Source of all values: a machine-learned model estimating the named method's output, not calculations or measurements. Some random noise has been added.

We consider SnO with Y substituting for Sn sitting right next to a single Co interstitial, for which the ML-HSE06 complex binding energy (sum of the two neutral formation energies minus that of the neutral pair) is 0.36 eV.
The entry for a single Pt atom replacing Y and the S_i defect side by side in Y2O3 records the ML-HSE06 neutral-state binding energy as 1.73 eV.
What does ML-HSE06 give for the pairing energy (isolated neutral defects minus neutral pair, positive if bound) of the nearest-neighbour configuration of a single Pt atom replacing Zr and one Ru atom in place of a host Zr atom in ZrSiO4 (I41/amd)? 1.1 eV.
Using ML-HSE06, we find that the defect binding energy (pair and separate parts all uncharged, positive means bound) for one Na atom in place of a host Sn atom immediately neighbouring Te occupying one O site in litharge-type SnO is 0.1 eV.
Evaluating the pair binding energy (energy of the isolated neutral defects minus that of the neutral pair) for an adsorbed W atom as a nearest neighbour of the Ta adatom in monolayer MoS2 with ML-HSE06 gives 1.3 eV.
For a complex of a single Si atom replacing W and Si occupying one S site at nearest-neighbour separation in bulk 2H-WS2, the association energy (energy released on pairing, with all species neutral) at the ML-HSE06 level of theory is about 1.06 eV.
Here the association energy (energy released on pairing, with all species neutral) for the Sb-on-As substitution as a nearest neighbour of a single As vacancy in zinc-blende GaAs is given by ML-HSE06 as about 0.6 eV.
What does ML-HSE06 give for the pair dissociation energy (energy needed to split the neutral pair into isolated neutral defects) of a pair of adjacent defects in bulk 2H-WSe2 comprising substitutional Ga on the W site and the Se monovacancy? about 1.3 eV.
